| Compound | Space group | System | Method | Remark | Result |
|---|---|---|---|---|---|
| trigonal Mo3N4 (0001) surface | P321, no. 150 | - | ML-r²SCAN | - | work function 6.52 eV |
| monoclinic Rh4Pt4IrFeMn | C2/m, no. 12 | - | ML-r²SCAN | - | bulk modulus 251 GPa |
| tetragonal AsO5P | P4/n, no. 85 | F_O center | ML-HSE06 | further charges may be stable | transition level above valence band (+1/0) 3.79 eV |
| TlAgBeF4 | P21/m | (001) surface | ML-r²SCAN | - | surface energy 0.18 J/m² |
| Si0.18Se0.57S0.25 glass | - | - | ML-r²SCAN+D3 | a learned potential made the glass | formation energy -0.22 eV/atom |
| monoclinic Hg2AgBS4 | P21, no. 4 | neutral Va_Hg center, Hg-rich | ML-r²SCAN+rVV10 | - | formation energy 1.60 eV |
| hexagonal Ti | P63/mmc, no. 194 | Ir at infinite dilution | ML-r²SCAN | - | heat of solution from its element -1.36 eV |
| CuMo3O10·H2O | Pnma | - | ML-r²SCAN+U | - | shear modulus 29.5 GPa |